formula	space group	method	solar absorptance αs (opaque) [%]
tetragonal Mg8SiNi3	P4/mmm, tetragonal	ML-r²SCAN	33.7
Pd5WGe2	I4/mmm	ML-r²SCAN	38.9
orthorhombic Y4Hf3Sn3Rh2Au	Pmm2, orthorhombic	ML-r²SCAN	48.8
cubic MnPdSb	F-43m, cubic	ML-r²SCAN	47.7